Estimates, from a fitted model

# ML-estimated energy gap [eV]; ML-estimated volume per atom [Å³]
HgKSbSe₃ is 1.7 30
La₄Hg₀.₃Fe₀.₇As₂S₁₀ is 1.5 23
NiLa₂GeO₆ is 3.3 11.9
Sc4C3 is 0.9 13.7
neodymium manganese oxide (Nd₄MnO₇) is 3.1 14.3
NiIr0.09Pt2.91O6 is 0.9 11.1
Cu₂ZnSnS₁.₅₈Se₂.₄₂ is 1.2 22
Mn₀.₀₆TePb₀.₉₄ is 0.37 33